Learned estimates of DFT results for known or invented materials (not first-principles results)

- tetragonal PdSe (110)/rhombohedral BaTiO3 (11-20) heterostructure: ML-r2SCAN+rVV10 with HSE06 band edges valence band offset ΔEv (positive if lower in BaTiO3) 1.9 eV
- cubic BeS (110)/cubic MgAl2O4 (100) heterostructure: ML-r2SCAN+rVV10 with HSE06 band edges valence band offset ΔEv (positive if lower in MgAl2O4) 2.5 eV
- trigonal MgI2 (0001)/TiO2 (101) (I41/amd) heterostructure: ML-r2SCAN+rVV10 with HSE06 band edges valence band offset ΔEv (positive if lower in TiO2) 1.8 eV
- orthorhombic CaZrO3 (100)/monoclinic BaTi2O5 (10-1) heterostructure: ML-r2SCAN+rVV10 with HSE06 band edges valence band offset ΔEv (positive if lower in BaTi2O5) -0.6 eV
- trigonal MgBr2 (0001)/rhombohedral CsICl2 (12-32) heterostructure, coincidence cell 2: ML-r2SCAN+rVV10 with HSE06 band edges valence band offset ΔEv (positive if lower in CsICl2) -1.3 eV
- P-3m1 Ge2Sb2Te5(0001) on P41212 TeO2(110): ML-r2SCAN+rVV10 with HSE06 band edges valence band offset ΔEv (positive if lower in TeO2) 1.5 eV
- cubic ZnS (110)/rock-salt NaI (100) heterostructure, coincidence cell 2: ML-r2SCAN+rVV10 with HSE06 band edges valence band offset ΔEv (positive if lower in NaI) -0.1 eV
- F-43m GaSb(110) on Pnma NdScO3(001): ML-r2SCAN+rVV10 with HSE06 band edges (remark: 4f levels left out) valence band offset ΔEv (positive if lower in NdScO3) 3.4 eV
- cubic Rb2Se (110)/cubic CaS (100) heterostructure: ML-r2SCAN+rVV10 with HSE06 band edges valence band offset ΔEv (positive if lower in CaS) 0.5 eV
- tetragonal Bi2OS2 (001)/cubic LuNiSb (110) heterostructure: ML-r2SCAN+rVV10 with HSE06 band edges valence band offset ΔEv (positive if lower in LuNiSb) -1.2 eV
- I4/mmm Ba2ZrO4(001) on R-3c Al2O3(01-12): ML-r2SCAN+rVV10 with HSE06 band edges valence band offset ΔEv (positive if lower in Al2O3) 0.1 eV
- I41/a BaWO4(101) on P-4m2 InGaAs2(100) [zincblende (110)]: ML-r2SCAN+rVV10 with HSE06 band edges valence band offset ΔEv (positive if lower in InGaAs2) -3.2 eV